Machine-learning estimates, not calculations

When Fe on the Sn site next to interstitial Cl in litharge-type SnO is calculated with ML-predicted HSE06 (remark: shallow levels aren't counted), the transition level above valence band (+1/-1) is 0.44 eV.
We ran ML-estimated HSE06 on magnesium on the zirconium site paired with tungsten in place of one hafnium atom in Hf0.5Zr0.5O2 in hafnia's polar orthorhombic form, with Hf and Zr in alternate (001) planes (remark: shallow levels aren't counted) and found that its thermodynamic +3/+2 level above the valence band is 0.45 eV.
We ran ML-HSE06 on the 1NN complex of Zn substituting for Ga with an interstitial Fe atom in wurtzite GaN (remark: shallow levels aren't counted) and found that its +2/+1 ionization level above the VBM is 0.43 eV.
When the first-neighbour pair formed by one W atom in place of a host Al atom and the C_Al substitutional defect in α-Al2O3 is calculated with ML-predicted HSE06 (remark: shallow levels aren't counted), the thermodynamic charge transition level (+1/0) from the valence band is 4.33 eV.
We ran ML-estimated HSE06 on the Ge_Si-Ta_Si complex in 4H-SiC (remark: shallow levels aren't counted) and found that its ε(+1/0) above the valence band maximum is 2.32 eV.
We ran surrogate HSE06 on a single Nb atom replacing In as a nearest neighbour of a single Sr atom replacing Ga in crystalline InGaZnO4, with Ga and Zn ordered in rows (remark: shallow levels aren't counted) and found that its +2/+1 level relative to the VBM is 0.23 eV.
When one Li atom in place of a host Hf atom paired with the Se-on-O substitution at nearest-neighbour distance in monoclinic HfO2 (P21/c) is calculated with estimated HSE06 (remark: shallow levels aren't counted), the transition level for +3/+1 relative to the VBM is 1.65 eV.
When a vacant In site paired with a Na interstitial in zinc-blende InP (F-43m) is calculated with ML-estimated HSE06 (remark: shallow levels aren't counted), the transition level above valence band (0/-1) is 0.3 eV.
We ran surrogate HSE06 on Ge on Zr's site next to interstitial Zr in monoclinic ZrO2 (P21/c) (remark: shallow levels aren't counted) and found that its thermodynamic -1/-2 level above the valence band is 4.91 eV.
We ran ML-predicted HSE06 on P substituting for N paired with interstitial Cr in beta-Si3N4 (remark: shallow levels aren't counted) and found that its E(+3/+2) − E_VBM is 0.35 eV.
When In on Si's site next to Pd on Si's site in diamond cubic Si (Fd-3m) is calculated with ML-predicted HSE06 (remark: shallow levels aren't counted), the +1/0 charge-state transition energy above the VBM is 0.45 eV.
We ran ML-estimated HSE06 on fluorine replacing an oxygen atom next to tellurium in place of one oxygen atom in wurtzite BeO (remark: shallow levels aren't counted) and found that its transition level above valence band (+3/+2) is 1 eV.
When the Li_Zn-Si_Zn complex in zinc-blende ZnS (F-43m) is calculated with ML-HSE06 (remark: shallow levels aren't counted), the transition level above valence band (+1/-1) is 2.85 eV.
We ran ML-estimated HSE06 on a single Zr atom replacing B and Zr substituting for B side by side in cubic BN (remark: shallow levels aren't counted) and found that its thermodynamic charge transition level (+2/+1) from the valence band is 3.42 eV.
We ran ML-predicted HSE06 on the C_Si substitutional defect and substitutional O on the Ge site side by side in zinc-blende SiGe (F-43m) (an ordered alloy) (remark: shallow levels aren't counted) and found that its 0/-1 ionization level above the VBM is 1.02 eV.
When interstitial potassium next to an oxygen interstitial in α-quartz SiO2 (P3221) is calculated with surrogate HSE06 (remark: shallow levels aren't counted), the +1/0 charge-state transition energy above the VBM is 2.78 eV.
When Cu at a site normally held by Ga adjacent to the Ta_Ga substitutional defect in ZB GaAs is calculated with ML-predicted HSE06 (remark: shallow levels aren't counted), the 0/-1 thermodynamic level (from VBM) is 1.11 eV.
When the In_Al-Mo_Al complex in 2H-AlN is calculated with ML-estimated HSE06 (remark: shallow levels aren't counted), the E(-1/-2) − E_VBM is 5.5 eV.
When Ge on W's site next to interstitial N in bulk 2H-WSe2 is calculated with ML-HSE06 (remark: shallow levels aren't counted), the ε(0/-1) − E_V is 1 eV.
When Br on O's site next to a vacancy of Ga in β-Ga2O3 is calculated with ML-predicted HSE06 (remark: shallow levels aren't counted), the -1/-2 ionization level above the VBM is 2.18 eV.
When Fe at an interstitial site next to a single C interstitial in hafnon, HfSiO4 is calculated with ML-estimated HSE06 (remark: shallow levels aren't counted), the 0/-1 ionization level above the VBM is 4.64 eV.
We ran ML-HSE06 on As occupying one Ge site in the first coordination shell of Br substituting for O in tetragonal GeO2 (remark: shallow levels aren't counted) and found that its energy of the +2/0 transition above the valence band top is 2.9 eV.
We ran estimated HSE06 on Na occupying one La site and P substituting for O on neighbouring sites in rhombohedral perovskite LaAlO3 (remark: shallow levels aren't counted) and found that its E(+3/+1) − E_VBM is 1.88 eV.
When As substituting for C paired with a Sc_C substitution in C (Fd-3m) is calculated with surrogate HSE06 (remark: shallow levels aren't counted), the +2/+1 charge-state transition energy above the VBM is 0.87 eV.